Rough figures, taken from calculations and perturbed at random

HfO2 [Pca21], complex of zirconium replacing a hafnium atom and a V_Hf vacancy by approximate HSE06 (remark: Zr_Hf–v_Hf can rearrange into a lower defect; v_Hf can rearrange into a lower defect) => binding energy (positive if they attract) (Zr_Hf(0) + v_Hf(-2) → Zr_Hf–v_Hf(-2)) -0.16 eV